Surrogate-model predictions

{"compound": "monoclinic HfO2", "space_group": "P21/c", "system": "Sc-Fe pair (Sc_Hf–Fe_i)", "method": "ML-HSE", "E_b (neutral defects, isolated defects minus complex) [eV]": 3.58}
{"compound": "4H-SiC", "system": "Pt-Sc pair (PtSi–ScC)", "method": "ML-predicted HSE", "E_b (neutral defects, isolated defects minus complex) [eV]": 1.91}
{"compound": "wurtzite AlN", "space_group": "P63mc", "system": "Fe-Hf pair (FeAl–HfAl)", "method": "ML-estimated HSE", "E_b (Fe_Al⁻ + Hf_Al⁻ -> (Fe_Al-Hf_Al)²⁻, isolated defects minus complex) [eV]": 0.57}
{"compound": "diamond cubic Si", "space_group": "Fd-3m", "system": "S on Si's site next to interstitial Li", "method": "estimated HSE", "remark": "shallow levels aren't counted", "(+/0) donor level above the valence band [eV]": 1.05}
{"compound": "wurtzite GaN", "system": "Cu-Cu pair (Cu_i–Cu_i)", "method": "ML-HSE", "E_b (Cu_i⁺ + Cu_i⁺ -> (Cu_i-Cu_i)²⁺, isolated defects minus complex) [eV]": -0.04}
{"compound": "ceria (CeO2)", "space_group": "Fm-3m", "system": "Be-W pair (BeCe–WCe)", "method": "surrogate HSE", "E_b (Be_Ce⁺ + W_Ce²⁺ -> (Be_Ce-W_Ce)³⁺, isolated defects minus complex) [eV]": 0.49}
{"compound": "MgO", "space_group": "Fm-3m", "system": "Fe on Mg's site next to Sn on Mg's site", "method": "ML-predicted HSE", "E_b (Fe_Mg⁻ + Sn_Mg⁻ -> (Fe_Mg-Sn_Mg)²⁻, isolated defects minus complex) [eV]": 0.52}
{"compound": "argutite (GeO2)", "system": "Al-In pair (AlGe–InGe)", "method": "ML-predicted HSE", "E_b (neutral defects, isolated defects minus complex) [eV]": 0.67}